{"compound": "La2CoPdO5", "space_group": "Cmc21", "method": "ML-r²SCAN+U", "hole mass (along c) [m_e]": 4}
{"compound": "a-P–Te–S (23 at.% P, 24 at.% Te and 53 at.% S)", "method": "ML-r²SCAN+rVV10", "remark": "a learned potential made the glass", "mean coordination": 2}
{"compound": "Sr2LuGaS5", "space_group": "Cmc21", "method": "ML-r²SCAN+rVV10", "cohesive energy with spin-orbit coupling [eV/atom]": 5.0}
{"compound": "Fr2LiCuH6", "space_group": "P63/m", "method": "ML-r²SCAN shifted to the HSE06 gap", "refractive index at long wavelengths": 1.8}
{"compound": "MnCdB3PdRu9Pt", "space_group": "No. 59", "method": "ML-r2SCAN meta-GGA", "largest spin moment within a sphere [μB]": 3.3}
{"compound": "La2Ni6AlGe", "space_group": "No. 12", "method": "ML-r2SCAN meta-GGA", "states at Fermi level [per eV per atom]": 0.7}
{"compound": "CaTiRh2Sb2", "space_group": "No. 1", "method": "ML-r²SCAN shifted to the HSE06 gap", "refractive index at 589 nm": 5.0}
{"compound": "Li2Ga2Se3Te", "space_group": "C2", "method": "ML-r2SCAN meta-GGA", "electron polaron mass [m_e]": 0.31}
{"compound": "Mg2Rh2Ge3", "space_group": "No. 12", "method": "ML-r2SCAN meta-GGA", "interband ε2 (5 eV)": 10}
{"compound": "CdZnS2", "space_group": "P-4m2", "system": "S on Zn's site, in the growth that favours it most", "method": "ML-r²SCAN with HSE06 band edges", "remark": "further charges may be stable", "formation energy with Fermi level at valence band top (charge 0) [eV]": 2.0}
{"compound": "In6UO12", "space_group": "No. 4", "system": "neutral oxygen vacancy defect, O-rich growth conditions", "method": "ML-r2SCAN meta-GGA", "unrelaxed formation energy [eV]": 4.0}
{"compound": "CoNbF5", "space_group": "No. 74", "method": "ML-r²SCAN shifted to the HSE06 gap", "estimated onset above band gap [eV]": 0.38}
{"compound": "rhombohedral MgAl2Se4(0001)/cubic BaSnO3(100) stack", "method": "ML-r²SCAN+rVV10", "shortest distance across [Å]": 3.1}
{"compound": "Sr5Ce3Ir6Fe2O24", "space_group": "No. 1", "method": "ML-r²SCAN+U", "states at Fermi level [per eV per atom]": 0.28}
{"compound": "MoGa5", "space_group": "No. 182", "method": "ML-r2SCAN meta-GGA", "Debye temperature of the mean phonon frequency [K]": 299}
{"compound": "half-Heusler DyPtBi", "method": "ML-r2SCAN meta-GGA", "mean phonon frequency [cm-1]": 102}